Estimates from a network trained on simulations for materials that may not exist (not simulated directly).

- Tl$_{2}$Al$_{2}$HfS$_{6}$ (C2/m): ML-r²SCAN+rVV10 predicted bandgap energy 1.68 eV
- amorphous Si$_{0.59}$Ba$_{0.41}$O$_{0.9}$N$_{0.46}$: ML-r²SCAN+rVV10 (remark: a learned potential made the glass) elastic modulus (E) 69 GPa
- Ba2HfInF11 (P-1): ML-r²SCAN static k value 10.0
- Ga$_{3}$Si$_{3}$Pd$_{8}$Rh$_{4}$ (P$\bar{3}$m1): ML-r²SCAN ω$_{p}$ 3.70 eV